Parameter used for Eu$_2$Ir$_2$S$_7$ — ML-estimated Debye temperature θ_D: 280 kelvin

Parameter used for Ca$_3$As — ML-estimated Debye temperature θ_D: 410 kelvin

Parameter used for W$_3$Ge (Pm-3n, #223) — ML-estimated Debye temperature θ_D: 430 kelvin

Parameter used for Ca$_{0.5}$La$_{0.5}$FeAs$_2$ — ML-estimated Debye temperature θ_D: 320 kelvin

Parameter used for Cr$_7$Mo — ML-estimated Debye temperature θ_D: 620 kelvin

Parameter used for Nb$_3$Ni — ML-estimated Debye temperature θ_D: 290 kelvin

Parameter used for Zr$_{0.85}$Mg$_{0.15}$VGe — ML-estimated Debye temperature θ_D: 400 kelvin

Parameter used for CoNi$_2$Ge$_2$ — ML-estimated Debye temperature θ_D: 280 kelvin